ML estimates:

1. a-B22Te62Se16 (at.%): ML-r2SCAN+rVV10 (remark: a learned potential made the glass) density 4.90 g/cm^3
2. a-In27Mg22Te20Se31 (at.%): ML-r2SCAN+rVV10 (remark: a learned potential made the glass) density 5.06 g/cm^3
3. amorphous Ge42As26Te22S10: ML-r2SCAN+rVV10 (remark: a learned potential made the glass) density 5.00 g/cm^3
4. a-ZrO2–Al2O3–La2O3 (63.9 mol% ZrO2, 20.4 mol% Al2O3, 15.6 mol% La2O3): ML-r2SCAN+rVV10 (remark: a learned potential made the glass) density 5.13 g/cm^3